Rough figures, taken from calculations and perturbed at random

V_Hf-mediated W_Hf diffusion in polar orthorhombic hafnium oxide (q = -2) was studied in approximate r2SCAN, where its migration barrier (along [1 0 0]) equals 3.28 eV.
A carbon-on-oxygen substitution in monoclinic gallium oxide was studied in approximate HSE06, where its transition level below conduction band (0/-1) equals 0.96 eV.
Within approximate HSE06, Si on Ge's site next to a vacancy of O in rutile GeO2 (space group P42/mnm) is found to have a transition level above valence band (+2/0) of 3.15 eV.
Within approximate HSE06, Mg on Zn's site next to N on O's site in wurtzite ZnO (space group P63mc) (remark: the host may rearrange around Mg_Zn–N_O(+3)) is found to have a transition level above valence band (+3/0) of 0.58 eV.
A tin-on-indium substitution adjacent to a tungsten-on-indium substitution in InGaZnO4 (IGZO) (space group P2/m) (atomically ordered alloy) was studied in approximate HSE06, where its transition level below conduction band (+3/+2) equals 0.49 eV.
Within approximate HSE06, a substitutional gold impurity adjacent to fluorine in an interstitial position in diamond cubic silicon is found to have a binding energy (positive if they attract) (Fermi level at mid-gap) of 0.79 eV.
A lanthanum-on-aluminum substitution adjacent to the oxygen vacancy in corundum (alumina) was studied in approximate HSE06, where its binding energy (positive if they attract) (La_Al(0) + v_O(0) → La_Al–v_O(0)) equals 1.55 eV.
A titanium-on-hafnium substitution adjacent to an yttrium-on-hafnium substitution in HfZrO4 (HZO) (space group Pc) (atomically ordered alloy) was studied in approximate HSE06, where its transition level above valence band (-2/-3) equals 4.68 eV.